According to ML-r2SCAN+rVV10, a film of copper zinc germanium selenide (001) on silicon(110), fit 3 (remark: this method failed a lab check) has a work of separation W$_{sep}$ of 1.0 J/m^2.
According to ML-r2SCAN+rVV10, a film of Co$_2$FeAl(100) on barium orthostannate (001) (remark: this method failed a lab check) has a work of separation W$_{sep}$ of 1.1 J/m^2.
According to ML-r2SCAN+rVV10, a film of gallium(III) selenide (010) on copper(100), fit 3 (remark: this method failed a lab check) has a work of separation W$_{sep}$ of 1.4 J/m^2.
According to ML-r2SCAN+rVV10, Cmcm ZrSi(010) on Pnma MoO3(100) (remark: this method failed a lab check) has a work of separation W$_{sep}$ of 1.8 J/m^2.
At the ML-r2SCAN+rVV10 level, a film of zirconium(0001) on lanthanum tristannide (111) (remark: this method failed a lab check) shows a work of separation W$_{sep}$ of 2.6 J/m^2.
According to ML-r2SCAN+rVV10, P63/mmc Ti3Al(0001) on P42/mbc PdSe(100) (remark: this method failed a lab check) has a work of separation W$_{sep}$ of 3.4 J/m^2.
According to ML-r2SCAN+rVV10, a film of tantalum(111) on Ba$_2$NF(01-12), fit 2 (remark: this method failed a lab check) has a work of separation W$_{sep}$ of 1.5 J/m^2.
According to ML-r2SCAN+rVV10, C2/m AlNbO4(110) on P42/n Ag4SiO4(111) (remark: this method failed a lab check) has a work of separation W$_{sep}$ of 1.2 J/m^2.
At the ML-r2SCAN+rVV10 level, a film of Mn$_2$Au(110) on KNdTe$_2$(10-11) (remark: this method failed a lab check) shows a work of separation W$_{sep}$ of 0.8 J/m^2.
According to ML-r2SCAN+rVV10, a film of tantalum triselenide (001) on dimolybdenum carbide (111), fit 2 (remark: this method failed a lab check) has a work of separation W$_{sep}$ of 2.2 J/m^2.
According to ML-r2SCAN+rVV10, a film of lanthanum tristannide (100) on NaInSe$_2$(11-20), fit 2 (remark: this method failed a lab check) has a work of separation W$_{sep}$ of 1.0 J/m^2.
At the ML-r2SCAN+rVV10 level, a film of platinum tetrafluoride (100) on RuGa$_2$(111) (remark: this method failed a lab check) shows a work of separation W$_{sep}$ of 2.9 J/m^2.
According to ML-r2SCAN+rVV10, a film of Ba$_2$HfS$_4$(001) on sodium chloride (110) (remark: this method failed a lab check) has a work of separation W$_{sep}$ of 0.5 J/m^2.
At the ML-r2SCAN+rVV10 level, a film of zinc chloride (100) on calcium oxide (100) (remark: this method failed a lab check) shows a work of separation W$_{sep}$ of 0.9 J/m^2.
According to ML-r2SCAN+rVV10, P-3m1 MgAl2C2(0001) on Fm-3m Li2O(111) (remark: this method failed a lab check) has a work of separation W$_{sep}$ of 0.8 J/m^2.
According to ML-r2SCAN+rVV10, Im-3m Mo(110) on P4/nmm SnO(001) (remark: this method failed a lab check) has a work of separation W$_{sep}$ of 1.7 J/m^2.